Surrogate-model predictions

1. HfZrO4 [Pc], Sb occupying one Hf site immediately neighbouring Al occupying one Zr site, an ordered alloy: ML-estimated HSE06 E_B (neutral) 3.59 eV